Mn on Nb's site in LuNbO4 in C2/c was studied in ML-r²SCAN with HSE06 band edges (remark: further charges may be stable), where its (0/-1) acceptor level above the valence band equals 2.11 eV.